Q: What does ML-DFT (r2SCAN) give for a (0001) slab of Ba₂Rh₃Si (space group R3̄m, #166)?
A: The WF is 2.03 eV.